Calculated results with some random noise added

Task: estimate the approximate hybrid DFT (HSE06) result for N on O's site next to interstitial H in monoclinic HfO2 in P21/c (remark: the host may rearrange around N_O–H_i(+6); N_O–H_i(+6) may not be converged; the host may rearrange around N_O(+6); N_O(+6) may not be converged).
Answer: binding energy (positive if they attract) (Fermi level at the host's own trapped hole's level) -0.43 eV

Task: estimate the approximate hybrid DFT (HSE06) result for B on Ga's site next to interstitial N in wurtzite GaN in P63mc.
Answer: binding energy (positive if they attract) (B_Ga(+1) + N_i(+2) → B_Ga–N_i(+3)) 1.33 eV